Properties predicted by machine learning

When non-crystalline Ge₁₁S₂₇Si₂₇Te₃₅ is calculated with ML-r²SCAN+D3 (remark: a learned potential made the glass), the estimated bandgap energy with band tails omitted is 1.62 eV.
We ran ML-r²SCAN+rVV10 with HSE06 band edges on cubic BaS(100) on an orthorhombic Na₃AgO₂(001) substrate and found that its valence-band offset (BaS minus Na₃AgO₂) is -0.40 eV.
When amorphous Al65Mg19Hf16 oxide is calculated with ML-r²SCAN+rVV10 (remark: a learned potential made the glass), the volumetric mass density is 4.46 g/cm3.
When amorphous SiO₂/HfO₂ with a mixed-oxide dipole layer (50% Ta, 50% Ce, 3.6×10¹⁴ cations/cm²) is calculated with ML-r²SCAN (remark: a learned potential made the glass; this method failed a lab check; the HfO2 is largely crystalline), the threshold voltage shift is -0.434 V.
We ran an ML model of a dielectric-dependent hybrid with spin–orbit coupling on La0.5Y0.5Al0.5In0.5O3/PbTiO3 on KTa0.75Nb0.25O3(001) (remark: this method failed a lab check) and found that its conduction-band offset (PbTiO₃ minus La₀.₅Y₀.₅Al₀.₅In₀.₅O₃) is -2.52 eV.
We ran ML-r²SCAN on BiTeO₄ (C2/c) and found that its enthalpy of formation is -1.11 eV per atom.
When Mo3Ga on ZnO(10-10) is calculated with ML-r²SCAN with HSE06 band edges (remark: this method failed a lab check), the ΦBn is -0.02 eV.
When the TaSi₂–InAlP₂(001) interface is calculated with ML-r²SCAN, the specific interfacial energy is 1.41 J/m^2.
We ran ML-r²SCAN on non-crystalline Co₃P₁₉Si₇₈ (remark: a learned potential made the glass; the modulus is about 15% above a fully relaxed glass's) and found that its Young's modulus (Y) is 93 GPa.
When KScSe₂ (R3̄m) is calculated with ML-r²SCAN and r²SCAN+rVV10, the static dielectric constant κ is 13.0.
We ran ML-r²SCAN on Ca2Ag3Al5 (Ibam) and found that its ħω_p is 4.66 eV.
We ran ML-r²SCAN+U on Ca₅ScCo₂Se₃O₁₅ (P1) and found that its hole effective mass mp* is 6.6 m0.